La3Pt8Ga3 (Immm), (103) surface by an ML model of the study of adsorption in HSE06 (starting from r2SCAN's structures) → HSE06 ΔE_ads(N) 0.24 eV
S4SeY5(11-2) surface (C2/m, No. 12) by an ML model of the study of adsorption in HSE06 (starting from r2SCAN's structures) → HSE06 ΔE_ads(H) -0.15 eV
O8RbTaWZn2(20-1) surface (P2_1/c, No. 14) by an ML model of the study of adsorption in HSE06+D4 (starting from r2SCAN's structures) → ΔE_ads(H2O) at the HSE06-D4 level -0.96 eV
Ca2HgS4Zn(110) surface (I-4, No. 82) by an ML model of the study of adsorption in HSE06+D4 (starting from r2SCAN's structures) → ΔE_ads of H (HSE06-D4) 0.76 eV
O16Ru7Sn(100) surface (Immm, No. 71) by ML-r²SCAN → r2SCAN Ead(H2O) -1.09 eV
CuGeSbZr(001) surface (Pm, No. 6) by ML-r²SCAN → H adsorption energy (r2SCAN) -0.30 eV
B4CaCo(011) surface (Pbam, No. 55) by ML-RPBE → Ead of H using RPBE -0.89 eV
MnCu2 (I4/mmm), (001) surface by ML-RPBE → energy of adsorption of OH (GGA-RPBE) -0.21 eV
As2LiNaS4(11-1) surface (P1, No. 1) by an ML model of the study of adsorption in HSE06+D4 (starting from r2SCAN+rVV10's structures) → ΔE_ads of O (HSE06-D4) 1.57 eV
Ga6Sc5(010) surface (Cmmm, No. 65) by ML-r²SCAN → r2SCAN Ead(SH) -1.77 eV
IrPt3(105) surface (I4/mmm, No. 139) by an ML model of the study of adsorption in HSE06 (starting from r2SCAN+rVV10's structures) → HSE06 ΔE_ads(O) 1.01 eV
Ga2SiTe (I-42d), (101) surface by an ML model of the study of adsorption in HSE06 (starting from r2SCAN+rVV10's structures) → HSE06 ΔE_ads(H) -0.32 eV
Ag2O4P(101) surface (Fddd, No. 70) by ML-RPBE → Ead of H using RPBE -1.41 eV
BiMg2Sc(212) surface (P4/mmm, No. 123) by ML-r²SCAN → H adsorption energy (r2SCAN) -0.68 eV
GeNiTi(210) surface (Pnma, No. 62) by ML-RPBE → Ead of C using RPBE 2.23 eV
Au2CaPd5(104) surface (I4/mmm, No. 139) by an ML model of the study of adsorption in HSE06+D4 (starting from r2SCAN's structures) → ΔE_ads(CO) at the HSE06-D4 level -2.32 eV
Ba2PdIn3 (Cm), (010) surface by ML-BEEF-vdW, on RPBE's structures → energy of adsorption Ead of hydrogen at the BEEF-vdW level -0.23 eV
AgBi3Y5(10-10) surface (P6_3/mcm, No. 193) by ML-RPBE → Ead of H using RPBE -0.88 eV
Mn4CN2 (C2/m), (001) surface by an ML model of the study of adsorption in HSE06 (starting from r2SCAN's structures) → HSE06 ΔE_ads(H) -0.54 eV
CdPt2Zn(001) surface (P4/mmm, No. 123) by an ML model of the study of adsorption in HSE06+D4 (starting from r2SCAN's structures) → ΔE_ads of H (HSE06-D4) -0.46 eV
Al4Ni5Tl(110) surface (P4/mmm, No. 123) by ML-RPBE → Ead of H using RPBE -0.32 eV
Cu7Rh6(100) surface (I4/m, No. 87) by an ML model of the study of adsorption in HSE06+D4 (starting from r2SCAN's structures) → ΔE_ads(CO) at the HSE06-D4 level -2.37 eV
MgO(210) surface by ML-RPBE → Ead of O using RPBE 2.39 eV
Al2O9Sc4(11-1) surface (P2_1/c, No. 14) by ML-RPBE → energy of adsorption of CO (GGA-RPBE) -0.60 eV